ML-r2SCAN with HSE06's shift predicts that Ti–Nb–Zn–O glass (20.5 at.% Ti, 7.5 at.% Nb, 6.1 at.% Zn and 65.9 at.% O) (remark: a learned potential made the glass; this method failed a lab check) has an estimated E_Tauc of 4.07 eV.
ML-r2SCAN with HSE06 band edges predicts that Cl at the O position (ClO) in La2O2(SO4) (space group C2/c) (in the growth limit that most favours this defect) (remark: further charges may be stable) has a defect formation energy E^f for a mid-gap Fermi level of 2.31 eV.
ML-DFT (r2SCAN) predicts that Zr4IrCu (space group Cmmm) has a plasma energy of 3.54 eV.
ML-DFT (r2SCAN) gives TbRu3B2 (space group P6/mmm) (remark: 4f levels left out) an estimated bandgap of 0.00 eV.